Surrogate-model predictions

Formula; Space group; Case; Functional; Result
2H-MoS2; P63/mmc; C_S-Hf_Mo complex; estimated HSE06; E_B (neutral) 0.6 eV
wurtzite GaN; -; nearest-neighbour pair of N at an interstitial site and P at a site normally held by Ga; ML-estimated HSE06; binding energy for P_Ga(+2) + N_i(+1) → P_Ga–N_i(+3) -0.91 eV